Values estimated by a neural network.

crystal & space group & case & method & remark & result \\
\hline
Ba4La5Mg3ZnCo2 & I4/mmm & - & ML-r2SCAN meta-GGA & - & E$_{form}$ 0.0 eV atom⁻¹ \\
Er$_2$Pt on a GaN(0001) substrate & - & - & ML-r²SCAN with HSE06 band edges & this method failed a lab check; 4f levels left out & Schottky barrier height for electrons 0.9 eV \\
amorphous Si7S42Se51 & - & - & ML-r²SCAN with HSE06's shift & a learned potential made the glass; this method failed a lab check & predicted Tauc bandgap E$_g$ 1.8 eV \\
RhSb$_2$ & P2$_1$2$_1$2 & - & ML-r2SCAN meta-GGA & - & E$_{form}$ -0.5 eV atom⁻¹ \\
In$_{0.0625}$Al$_{0.5625}$Ga$_{0.375}$As/In$_{0.3125}$Ga$_{0.6875}$As$_{0.8125}$P$_{0.1875}$ heterostructure, pseudomorphic on GaAs(001) & - & - & ML-HSE06+SOC & this method failed a lab check & ΔE$_c$ (second layer relative to the first layer) -0.5 eV \\
amorphous Sb80Mg20 oxide & - & - & an ML model of a learned potential & - & mass density (ρ) 4.3 g/cc \\
La3Al7In2 & P2/m & - & ML-r2SCAN meta-GGA & - & plasma frequency 3.3 eV \\
BaHgP2O7 & P-1 & (010) surface, from the bulk band edges & ML-r2SCAN meta-GGA & - & ionization energy 6.9 eV \\
β-Al$_{0.75}$In$_{0.25}$GaO$_3$/β-Al$_{1.25}$In$_{0.5}$Ga$_{0.25}$O$_3$ heterostructure, pseudomorphic on β-Ga$_2$O$_3$(010) & - & - & an ML model of a dielectric-dependent hybrid+SOC & this method failed a lab check & ΔE$_c$ (second layer relative to the first layer) -0.1 eV \\
cubic CdSe(100) on AlAs(110) & - & - & ML-r²SCAN+rVV10 & this method failed a lab check & ideal work of separation 0.7 J/m² \\
SbAsTe$_2$S & P3m1 & - & ML-HSE06 hybrid DFT & - & predicted electronic band gap 0.8 eV \\
Fm-3m Al(110) on R-3c AlF3(0001) & - & - & ML-r²SCAN+rVV10 & this method failed a lab check & ideal work of separation 0.8 J/m² \\
RhZrTaO$_6$ & P4$_2$nm & - & ML-r2SCAN meta-GGA & without LO-TO splitting & highest-frequency Γ mode without LO–TO splitting 819 cm⁻¹ \\
Sr$_2$LaH$_8$ & C2 & at 300 kelvin & ML-r2SCAN meta-GGA & - & monoisotopic lattice thermal conductivity 5 W m-1 K-1 \\
CsK$_2$Au$_3$Bi$_2$ & Cmce & - & ML-HSE06 hybrid DFT & - & predicted electronic band gap 1.3 eV \\
BiScS$_3$ & P2$_1$/m & antisite S on the Bi sublattice (S$_{\mathrm{Bi}}$) & ML-r²SCAN+rVV10 with HSE06 band edges & further charges may be stable & (0/-) level relative to the valence band maximum 0.7 eV \\
Ta$_3$NbSb$_4$O$_{20}$ & Pm & - & ML-HSE06 hybrid DFT & - & predicted electronic band gap 3.6 eV \\
Cu2B2O5 & P-1 & - & ML-r2SCAN meta-GGA & without LO-TO splitting & highest-frequency Γ mode without LO–TO splitting 1454 cm⁻¹ \\
Y$_3$Zn$_3$Ga$_2$CuO$_9$ & P2$_1$3 & - & ML-r²SCAN+rVV10 & - & predicted electronic band gap 1.4 eV \\
BaHf0.25Sn0.75O3/PbTiO3 on SrZr0.5Hf0.5O3(001) & - & - & an ML model of a dielectric-dependent hybrid+SOC & this method failed a lab check & ΔE$_v$ (first layer relative to the second layer) -1.5 eV \\
RaAl$_{14}$Ag$_{14}$Se$_9$S$_{22}$ & P$\bar{1}$ & - & ML-HSEsol & without LO-TO splitting & highest-frequency Γ mode without LO–TO splitting 493 cm⁻¹ \\
Au$_2$GaSb & P$\bar{6}$m2 & - & ML-r²SCAN+rVV10 & - & E$_{form}$ -0.1 eV atom⁻¹ \\
amorphous Si$_{27.9}$Sc$_{4.4}$Ti$_{1.7}$O$_{65.9}$ & - & - & ML-r2SCAN meta-GGA & a learned potential made the glass & formation energy -3.0 eV atom⁻¹ \\
ZnRuO$_4$ & I$\bar{4}$ & - & ML-r²SCAN+U and PBEsol+U & - & total (electronic + ionic) dielectric constant 6.4 \\